Estimates for ideal, clean interfaces

We ran ML-predicted r2SCAN+rVV10 on P63/mmc Os(0001) on Fm-3m Pb(100) and found that its interfacial work of separation is 2.4 J/m^2.
We ran ML-predicted r2SCAN+rVV10 on TiAl(110) on a CoGa(111) substrate and found that its interfacial work of separation is 4.21 J/m^2.
When NaCl(110) on a RbPrSe2(10-14) substrate is calculated with ML-predicted r2SCAN+rVV10, the interfacial work of separation is 0.38 J/m^2.
When BiSe2(100) on a UO3(100) substrate is calculated with ML-predicted r2SCAN+rVV10, the interfacial work of separation is 0.61 J/m^2.
We ran ML-predicted r2SCAN+rVV10 on Cs2PbCl6(100) on a tetragonal HfO2(001) substrate and found that its interfacial work of separation is 0.25 J/m^2.
We ran ML-predicted r2SCAN+rVV10 on Pm-3n Mo3Si(110) on F-43m AlP(110) (remark: this method failed a lab check: work of separation) and found that its interfacial work of separation is 2.83 J/m^2.
We ran ML-predicted r2SCAN+rVV10 on Nb(110) on top of Mo2N(100) (remark: this method has passed no lab check, and failed one on pairs that react) and found that its interfacial work of separation is 4.1 J/m^2.
We ran ML-predicted r2SCAN+rVV10 on Ir3Si(101) on a PrHg(100) substrate and found that its interfacial work of separation is 4.08 J/m^2.